diamond(100) with a PtIn$_{2}$ overlayer by ML-DFT-r2SCAN => interfacial energy γ 4.83 J/m2
NiS (P4$_{2}$/mmc), (001) slab, from the bulk band edges by ML-DFT-r2SCAN => valence band maximum below the vacuum level 5.76 eV
interface between a-Zr$_{0.8}$Si$_{0.2}$O$_{2}$ and Ga$_{2}$AsP by ML-r²SCAN with hybrid band edges (remark: a learned potential made the glass; this method failed a lab check) => conduction band offset (insulator minus the semiconductor) 1.42 eV
Hf$_{3}$Ga electrode on a-ZrO$_{2}$ by ML-DFT-r2SCAN (remark: a learned potential made the glass) => unrelaxed work of separation 3.92 J/m2
CoAl(110)/KCl(110) (rock salt structure) interface by ML-r²SCAN+rVV10 with HSE06 band edges => n-type barrier height 2.63 eV
Bi$_{3}$Ca$_{2}$ (Immm) by ML-DFT-r2SCAN => E$_{form}$ -0.70 eV atom⁻¹
Ac3CuGa2 (Pnma) by ML-r²SCAN, quasi-harmonic to first order => direction-averaged linear expansion coefficient α$_{L}$(300 K) computed with the r2SCAN functional 13.7 ppm/K
AgY$_{3}$SiSe$_{7}$ (P6$_{3}$mc), at 300 K by ML-DFT-r2SCAN => κ$_{L}$ (isotopically pure) 0.87 W/m-K
La2Bi7O14 (P1), (010) surface, from the bulk band edges by ML-DFT-HSE06 => valence band maximum below the vacuum level 4.93 eV
Pt$_{2}$B(0001) on Sb$_{2}$Te$_{3}$(0001) by ML-r²SCAN+rVV10 with HSE06 band edges (remark: this method failed a lab check) => n-type barrier height -0.14 eV
BaGeO$_{3}$ (Pnma), Ge and Ba on each other's sites, charge: 0 by ML-DFT-r2SCAN => close anti-site pair energy 5.60 eV
Mg31CdO32 (Pm-3m) by ML-DFT-r2SCAN => modulus of rigidity (G) 130 GPa
Zn(0001)/BaO-ended BaZrO$_{3}$(001) (cubic perovskite structure) interface by ML-r²SCAN+rVV10 with HSE06 band edges => n-type barrier height 1.56 eV
NiCu$_{4}$Fe$_{7}$Ge$_{4}$ (Fmm2) by ML-DFT-r2SCAN => estimated band gap 0.00 eV
amorphous In66Zn25Sn9 oxide by ML-DFT-r2SCAN (remark: a learned potential made the glass) => total dielectric constant (electronic + ionic) 15.5
Al$_{x}$Ga$_{1-x}$P (x = 0.5)/Al$_{x}$Ga$_{1-x}$P (x = 0.375) heterojunction (substrate: GaP(001)) by ML-HSE06+SOC (remark: this method failed a lab check) => VBM of the first layer relative to the second layer -0.08 eV
AuRh (P4/ncc), (100) surface by ML-DFT (LDA) => work function Φ 5.33 eV
crystalline CaYN$_{2}$ electrode on a-Al$_{2}$O$_{3}$, with 7 O/nm² at the interface by ML-DFT-r2SCAN (remark: a learned potential made the glass; this method failed a lab check) => effective work function (EWF) 4.38 eV
CdSe/Zn0.9375Cd0.0625Te on InP(001) by ML-HSE06+SOC (remark: this method failed a lab check) => VBM of the first layer relative to the second layer -0.89 eV
BeNa$_{2}$S$_{2}$ (Ibam) by ML-DFT-HSE06 => ε$_{inf}$ 3.72
a-Si$_{0.42}$Ta$_{0.35}$Sr$_{0.23}$O$_{1.945}$ by ML-DFT-r2SCAN (remark: a learned potential made the glass) => total dielectric constant (electronic + ionic) 10.1
CoIn8(AsF6)7F6 (P1) by ML-DFT-r2SCAN => bulk modulus B$_{0}$ 13.8 GPa
monolayer MoSe2 on Cr(110) by ML-r²SCAN+rVV10 with HSE06 band edges (remark: this method failed a lab check) => n-type barrier height 0.81 eV
Al$_{2}$Mn$_{2}$Ge (P$\bar{3}$m1), (10$\bar{1}$0) slab by ML-DFT-r2SCAN => work function Φ 4.43 eV
Mn$_{2}$AgTa (P4/mmm) by ML-DFT-r2SCAN => bulk modulus B$_{0}$ 115 GPa
YNa$_{5}$O$_{4}$ (Pmmn) by ML-r²SCAN+rVV10 => bulk modulus B$_{0}$ 54 GPa
rhombohedral MoS$_{2}$(0001)/Bi$_{2}$O$_{2}$Se(101) heterostructure, coincidence cell 2 by ML-r²SCAN+rVV10 with HSE06 band edges => VBM of the film relative to the substrate -0.59 eV
AlGaAs$_{2}$(110) with a RhO$_{2}$ overlayer by ML-DFT-r2SCAN => interfacial energy γ -5.16 J/m2
GeTa$_{2}$V$_{7}$S$_{18}$ (P$\bar{3}$m1) by ML-DFT-HSE06 => estimated band gap 0.00 eV
ordered AgGaTe$_{1.5}$S$_{0.5}$ (C2), substitutional Cd impurity at the Ga site (Cd$_{\mathrm{Ga}}$) by an ML model of the study of a defect (r²SCAN+rVV10, against HSE06's band edges) (remark: further charges may be stable) => defect formation enthalpy at mid-gap E$_{F}$ under the growth conditions most favourable to the defect 0.38 eV
Zr3SnN (Imma), (101) surface by ML-DFT-r2SCAN => surface energy σ 1.50 J/m2
Pb$_{2}$Cu$_{3}$HfF$_{18}$ (P1) by ML-r²SCAN+rVV10 => modulus of rigidity (G) 21.2 GPa